Estimated by a model fitted to DFT

Formula  Theory  Remark  Result
hexagonal WC (10-10)/orthorhombic ZnSb (010) interface  ML-r2SCAN+rVV10  this method failed a lab check: work of separation  interface separation energy 1.6 J/m²
cubic Nb3Sn (100)/rhombohedral CdCN2 (01-12) interface  ML-r2SCAN+rVV10  this method failed a lab check: work of separation  interface separation energy 1.8 J/m²
Sr(001) on Si-ended Mo3Si(110) (A15 structure)  ML-r2SCAN+rVV10  this method has passed no lab check, and failed one on pairs that react  work of interfacial separation per unit area 2.1 J/m²
Pm-3m NdCd(100) on P-3m1 HfTe2(0001)  ML-r2SCAN+rVV10  -  interface separation energy 1.5 J/m²
hexagonal Zr (0001)/orthorhombic ZnSb (001) interface  ML-r2SCAN+rVV10  this method failed a lab check: work of separation  interface separation energy 2.4 J/m²
cubic LaRh2 (111)/cubic LaH2 (111) interface  ML-r2SCAN+rVV10  -  interface separation energy 1.8 J/m²
monoclinic MoO2 (010)/hexagonal K3P (10-10) interface  ML-r2SCAN+rVV10  this method failed a lab check: work of separation  interface separation energy 1 J/m²
Pnma Cr3C(010) on Pnma Ni3B(001)  ML-r2SCAN+rVV10  -  interface separation energy 5.8 J/m²
orthorhombic YF3 (101)/tetragonal CaZnF4 (112) interface  ML-r2SCAN+rVV10  -  interface separation energy 0.9 J/m²
orthorhombic Mo2C (010)/orthorhombic DyCl3 (010) interface  ML-r2SCAN+rVV10  this method failed a lab check: work of separation  interface separation energy 1 J/m²
rhombohedral InSe (0001)/cubic RuSi (100) interface  ML-r2SCAN+rVV10  -  interface separation energy 0.8 J/m²
hexagonal Re (0001)/tetragonal Zr9S2 (101) interface  ML-r2SCAN+rVV10  -  interface separation energy 4 J/m²